Predictions of a model fitted to DFT for materials that may not exist

Calculations on C13SbN2H11Br2 (Cm) with ML-r2SCAN+rVV10 yield a bulk modulus B of 12.6 GPa. With ML-DFT (r2SCAN), we obtain for Tl3YF6 (P2_1/c) a bulk modulus B of 30.1 GPa. Calculations on Zr2Ru2Zn (P4/mbm) with ML-DFT (r2SCAN) yield a bulk modulus B of 159 GPa. With ML-r2SCAN+rVV10, we obtain for CaZnO2 (Pna2_1) a bulk modulus B of 104 GPa.